Within ML-r²SCAN+rVV10, Cs3Mn2I5 (Pnma) (remark: without LO-TO splitting) is found to have a highest zone-center phonon of 193 cm-1.
Sc2Ni3Sn2 (R3m) was studied in ML-PBEsol, where its formation energy equals -0.6 eV/atom.
Within ML-HSE06 + SOC, the In0.25Ga0.75P/In0.125Ga0.875P interface (substrate: GaP(001)) (remark: this method failed a lab check) is found to have an electron barrier from the first layer into the second of 0.0 eV.
Within ML-r²SCAN+rVV10, silver gallium telluride (R3m) is found to have a bulk modulus of 47 GPa.
The (332) surface of K2NiSnSe4 (I4/mcm) (from the bulk band edges) was studied in ML-r2SCAN, where its ionization potential equals 4.7 eV.
Mg2NiO4 (P4_122) was studied in ML-HSE06, where its predicted band gap equals 3.0 eV.
Within ML-r²SCAN+rVV10, AgInZrTe4 (C2) is found to have a formation energy of -0.6 eV/atom.
La-Hf-O glass (cation ratio La:Hf = 74:26) was studied in ML-r²SCAN+rVV10 (remark: a learned potential made the glass), where its formation energy equals -3.7 eV/atom.
Within an ML model of the study of adsorption in HSE06 (starting from r²SCAN's structures), SmSiO2N(2 1 0) surface (Pc) is found to have an adsorption energy of CO by HSE06 of -0.8 eV.
a Tl (0001)/YOF (0001) (rhombohedral oxyfluoride type) stack was studied in ML-r²SCAN+rVV10 with HSE06 band edges, where its electron barrier equals 2.4 eV.
Within ML-r2SCAN, Hf4Pt3Sn (P4/mmm) is found to have a shear modulus of 49 GPa.
Within ML-r²SCAN+rVV10, the (211) surface of Cs2MgGeTe4 (I-42m) is found to have an ionization potential of 4.4 eV.
the NaTa0.75Sb0.25O3/PbHf0.25Ti0.75O3 interface (substrate: K0.5Na0.5Nb0.5Sb0.5O3(001)) was studied in an ML model of a dielectric-dependent hybrid + SOC (remark: this method failed a lab check), where its hole barrier from the first layer into the second equals -1.5 eV.
Within ML-r2SCAN, La3V3Co3Si3Ge (R-3m) is found to have a plasma frequency of 1.9 eV.
Within ML-r²SCAN+rVV10 with HSE06 band edges, rhombohedral MgCN2 (01-12) with a cubic TbHg (100) overlayer (remark: this method failed a lab check; 4f levels left out) is found to have an electron barrier of 1.1 eV.
Ba8Sr8Mg8Sb7As2P7 (P-1) was studied in ML-r²SCAN+rVV10 (remark: without LO-TO splitting), where its highest zone-center phonon equals 337 cm-1.